Within ML-r2SCAN+rVV10 with HSE06 band edges, Pnma CuSbS2(001) on I-42d CuPN2(101) is found to have a barrier height for holes going from CuSbS2 to CuPN2 of 0.47 eV.
a copper tantalum selenide (110)/bismuth metasilicate (100) stack was studied in ML-r2SCAN+rVV10 with HSE06 band edges, where its barrier height for holes going from Cu3TaSe4 to Bi2SiO5 equals 2.25 eV.
Within ML-r2SCAN+rVV10 with HSE06 band edges, I4/mmm Sr2TiO4(001) on P-421m BaTe3(101) is found to have a barrier height for holes going from Sr2TiO4 to BaTe3 of -0.94 eV.
a neodymium scandate (101)/strontium titanate (100) stack was studied in ML-r2SCAN+rVV10 with HSE06 band edges (remark: 4f levels left out), where its barrier height for holes going from NdScO3 to SrTiO3 equals -0.14 eV.
Within ML-r2SCAN+rVV10 with HSE06 band edges, a magnesium aluminate (100)/aluminum antimonide (100) stack is found to have a barrier height for holes going from MgAl2O4 to AlSb of -4.29 eV.
Within ML-r2SCAN+rVV10 with HSE06 band edges, P4/nmm TmOI(001) on C2/m In2Si2O7(010) (remark: 4f levels left out) is found to have a barrier height for holes going from TmOI to In2Si2O7 of 0.47 eV.
a tin monosulfide (100)/BaAgP(0001) stack was studied in ML-r2SCAN+rVV10 with HSE06 band edges, where its barrier height for holes going from SnS to BaAgP equals -1.41 eV.
P-4m2 Ga2AsP(100) [zincblende (110)] on Cmc21 Si2N2O(100) was studied in ML-r2SCAN+rVV10 with HSE06 band edges, where its barrier height for holes going from Ga2AsP to Si2N2O equals 2.09 eV.
Within ML-r2SCAN+rVV10 with HSE06 band edges, a XeF3(010)/potassium magnesium fluoride (110) stack is found to have a barrier height for holes going from XeF3 to KMgF3 of 0.94 eV.
Within ML-r2SCAN+rVV10 with HSE06 band edges, a copper gallium diselenide (110)/magnesium tetraboride (101) stack is found to have a barrier height for holes going from CuGaSe2 to MgB4 of -1.09 eV.
Within ML-r2SCAN+rVV10 with HSE06 band edges, a tetracalcium trialuminate (100)/gallium arsenide (110) stack is found to have a barrier height for holes going from Ca4Al6O13 to GaAs of -2.47 eV.
a rubidium hexachloroplatinate (110)/barium ditelluride (112) stack was studied in ML-r2SCAN+rVV10 with HSE06 band edges, where its barrier height for holes going from Rb2PtCl6 to BaTe2 equals -2.62 eV.
a tellurium(10-10)/MgAl2Se4(0001) stack was studied in ML-r2SCAN+rVV10 with HSE06 band edges, where its barrier height for holes going from Te to MgAl2Se4 equals 0.75 eV.
Within ML-r2SCAN+rVV10 with HSE06 band edges, a boron carbide (010)/aluminum antimonide (110) stack is found to have a barrier height for holes going from B4C to AlSb of -1.14 eV.
a BaB2Se6(001)/hexagonal boron nitride (0001) stack was studied in ML-r2SCAN+rVV10 with HSE06 band edges, where its barrier height for holes going from BaB2Se6 to BN equals 0.81 eV.
Within ML-r2SCAN+rVV10 with HSE06 band edges, P21/c Bi2O3(010) on Pmmm KAuO2(011) is found to have a barrier height for holes going from Bi2O3 to KAuO2 of 0.52 eV.
Within ML-r2SCAN+rVV10 with HSE06 band edges, P-3m1 MgBr2(0001) on Pnma MgB4(001), fit 3 is found to have a barrier height for holes going from MgBr2 to MgB4 of -3.99 eV.
a scandium tantalate (110)/calcium sulfide (100) stack, fit 2 was studied in ML-r2SCAN+rVV10 with HSE06 band edges, where its barrier height for holes going from ScTaO4 to CaS equals -2.49 eV.
a Na2PtO2(010)/4H silicon carbide (0001)A stack was studied in ML-r2SCAN+rVV10 with HSE06 band edges, where its barrier height for holes going from Na2PtO2 to SiC equals -0.43 eV.
a lithium selenide (110)/SrBi2O4(100) stack, fit 2 was studied in ML-r2SCAN+rVV10 with HSE06 band edges, where its barrier height for holes going from Li2Se to SrBi2O4 equals 0.99 eV.
Within ML-r2SCAN+rVV10 with HSE06 band edges, R-3m RbLuSe2(10-11) on F-43m BeSe(100) is found to have a barrier height for holes going from RbLuSe2 to BeSe of -0.16 eV.
Within ML-r2SCAN+rVV10 with HSE06 band edges, a chromium nitride (100)/gallium arsenide (100) stack is found to have a barrier height for holes going from CrN to GaAs of -0.73 eV.
Within ML-r2SCAN+rVV10 with HSE06 band edges, a tetragonal barium titanate (100)/lithium iodide (110) stack, fit 2 is found to have a barrier height for holes going from BaTiO3 to LiI of -1.97 eV.
a platinum diarsenide (100)/hexagonal copper aluminum oxide (10-10) stack was studied in ML-r2SCAN+rVV10 with HSE06 band edges, where its barrier height for holes going from PtAs2 to CuAlO2 equals 0.99 eV.